Task: estimate the ML-r2SCAN on a learned potential's paths result for boron vacancy migration in TiB$_2$ (I4$_1$/amd, #141) (path: the easiest).
Answer: migration barrier 1.6 eV

Task: estimate the ML-r2SCAN on a learned potential's paths result for platinum vacancy migration in Pt$_4$CuGa (C2/m, #12) (path: the easiest).
Answer: migration barrier 1.3 eV

Q: What does ML-r2SCAN on a learned potential's paths give for selenium vacancy migration in FeTeSe (P2$_1$3, #198) (path: the easiest)?
A: The migration barrier is 1.8 eV.

Q: What does ML-r2SCAN on a learned potential's paths give for diffusion of interstitial carbon in Y$_2$C$_2$Te (Pnma, #62) (path: the easiest)?
A: The migration barrier is 0.8 eV.

Task: estimate the ML-r2SCAN on a learned potential's paths result for cobalt vacancy migration in V$_2$CoCuBi$_2$C (P6$_3$/mmc, #194) (path: the easiest).
Answer: migration barrier 1.7 eV

Q: What does ML-r2SCAN+rVV10 on a learned potential's paths give for diffusion of interstitial indium in AlInP$_2$ (P2/c, #13) (ion charge: 3, path: the easiest)?
A: The migration barrier is 0.7 eV.

Task: estimate the ML-HSE06 on a learned potential's paths result for titanium vacancy migration in Ba$_4$HfTi$_3$O$_{12}$ (R3m, #160) (ion charge: 2, path: the easiest).
Answer: migration barrier 2.9 eV

Task: estimate the ML-HSE06 on a learned potential's paths result for Ti migration by the vacancy mechanism in Ti2O3F (Pnnm) (charge: 2, path: the easiest).
Answer: migration barrier 1.9 eV

Task: estimate the ML-r2SCAN on a learned potential's paths result for diffusion of interstitial cobalt in RbCoTiS$_3$ (P2$_1$/m, #11) (ion charge: 1, path: the easiest).
Answer: migration barrier 0.8 eV

Q: What does ML-HSE06 on a learned potential's paths give for diffusion of interstitial copper in La$_3$CuSiTe$_7$ (P6$_3$, #173) (ion charge: 1, path: the easiest)?
A: The migration barrier is 0.2 eV.

Task: estimate the ML-r2SCAN on a learned potential's paths result for strontium vacancy migration in SrSeO$_4$ (I4$_1$/a, #88) (ion charge: 2, path: the easiest).
Answer: migration barrier 2.1 eV

Q: What does ML-r2SCAN+rVV10 on a learned potential's paths give for Sb migration by the vacancy mechanism in AlGa7Sb8 (F-43m) (charge: -3, path: the easiest)?
A: The migration barrier is 2.0 eV.